Approximate values: calculated results with some random noise added.

The approximate r2SCAN data give the energy of the Ga-site substitutional defect in the first atomic layer on the GaN side, relative to the primary interface site for Si in place of Al or Ga at the interface of Al0.25Ga0.75N on GaN(0001) (2.85×10¹⁴ per cm²) as -0.02 eV.
We report the approximate r2SCAN [0 0 1] migration barrier for Pt migration by the interstitial mechanism in TiO2 (P42/mnm, rutile, charge +2) as about 1.0 eV.
Using approximate r2SCAN, we find that the energy difference, interfacial interstitial minus principal interface site for Cu_i at the Si0.75Ge0.25/Si(110) heterointerface (2D concentration of 1.19×10¹⁴ atoms per cm²) (remark: the alloy is an ordered stand-in) is about -0.1 eV.
Note that the approximate HSE06 pairing energy for Be_{Al}^{×} + Zr_{Al}^{•} ⇌ (Be_{Al}-Zr_{Al})^{•} (> 0 is attractive) for the Be_{Al}–Zr_{Al} pair in AlN (aluminium nitride) is about 0.20 eV.
With approximate HSE06, the metastable acceptor ionization energy (-1/0) for the Ca_{Hf}–Sn_{Hf} pair in baddeleyite-type hafnium dioxide (remark: the host may rearrange around Ca_Hf–Sn_Hf(0)) is 1.42 eV.
Here the unrelaxed work of adhesion for Co3W on amorphous SiO2 (remark: a learned potential made the glass) is given by approximate r2SCAN as about 1.01 J/m^2.
In the approximate r2SCAN description of the B_{Si}–Y_{Hf} pair in HfSiO4 (hafnium orthosilicate) (#141), the lowest obtained energy ΔE_min at 4.65 Å defect spacing and charge -2, measured from the closest-pair configuration is 0.00 eV.
Going by approximate r2SCAN, the E(solute at interface) − E(solute in bulk In0.5Al0.5As) for Bi in place of As or P at the interface of In0.5Al0.5As on InP(001) (0.72×10¹⁴ per cm²) should be -0.12 eV.
The value we adopt for the approximate r2SCAN highest transition state energy for dopant hopping of diffusion of phosphorus-site nitrogen via phosphorus vacancies in InP (indium(III) phosphide) (charge state -1) is about 2.04 eV.
